Machine-learning estimates for possibly hypothetical materials:

When Sr2CrN3 (P-1) is calculated with ML-r²SCAN, the electronic permittivity is 6.3.
When ordered AgGa0.5Al0.5S2 (I-4) is calculated with ML-HSE, the electronic permittivity is 5.4.